crystal; space group; system; method; remark; result
a-Ta0.8Ba0.15Ti0.05O2.25; -; -; ML-r2SCAN+rVV10; a learned potential made the glass; Young modulus 80 GPa
Rb2K4Si3Se12; P-1; -; ML-r²SCAN; without LO-TO splitting; highest-frequency Γ mode without LO–TO splitting 488 cm-1
Ni(111) on TiSi-terminated Mn5Si3-structured Ti5Si3(0001); -; -; ML-r2SCAN+rVV10; this method failed a lab check; work of separation 4.25 J m-2
VK2CsS4; Pnma; -; ML-DD-r2SCANH with spin-orbit coupling; -; estimated electronic band gap 3.58 eV
ZrCa2O4; I4/mmm; (001) slab, from the bulk band edges; ML-HSE; -; ionization energy 5.51 eV
LiTmSe2; P212121; -; ML-r²SCAN; -; high-frequency dielectric constant ε∞ 6.06
IrSrKH6; F-43m; -; ML-r²SCAN; without LO-TO splitting; highest-frequency Γ mode without LO–TO splitting 2009 cm-1
crystalline Nb3VN4 deposited on amorphous Al2O3, with 4.5 interfacial O atoms per nm²; -; -; ML-r²SCAN; a learned potential made the glass; rigid work of separation 3.30 J m-2